These calculated values have been blurred a little, so none is exact

Compound & System & Theory & Remark & Result \\
\hline
monoclinic HfO2 & substitutional Ta on the Hf site with substitutional Mg on the Hf site as its nearest neighbour & approximate HSE06 & the host may rearrange around Mg_Hf–Ta_Hf(+1) & energy released by the reaction Mg_Hf(0) + Ta_Hf(+1) → Mg_Hf–Ta_Hf(+1) -0.21 eV \\
wurtzite GaN & 1NN complex of the Al_Ga substitutional defect with a single Li interstitial & approximate HSE06 & - & binding energy (positive if they attract) (between neutral defects) 0.25 eV \\